Values estimated by a neural network for known or invented materials (not calculations)

crystal, functional, estimated band gap Eg of the first layer [eV]
ZnS0.3125Se0.5Te0.1875/Al0.875Ga0.125As0.875P0.125 on GaP(110), ML-HSE06 + spin-orbit coupling, 2.00
SiSn (Sn fraction 0.03125)/SiGe (Ge fraction 0.4375) heterojunction on a (001) Si substrate, ML-HSE06 + spin-orbit coupling, 0.97